Estimates, from a fitted model

For each compound: ML-estimated formation enthalpy [eV atom⁻¹]; ML-estimated bulk modulus K [GPa]; ML-estimated volume per atom [Å³]; ML-estimated shear modulus [gigapascals]; ML-estimated Debye temperature [K]
CoS0.8811O0.0089 | -0.52 120 14.32 62 437
BrH4ClO4 | -0.32 12 12.78 6.2 208
TeF2 | -1.66 26 18.07 14 200
HoPrO3 | -3.83 150 14.73 72 401
BiS0.64Se0.36I | -0.39 24 30.8 12 133
CeCaO3 [Pnma] | -3.56 120 14.60 60 455
Bi6BaS10 | -0.56 42 25.8 22 203
Mo3Li15N11 | -0.73 67 10.37 45 567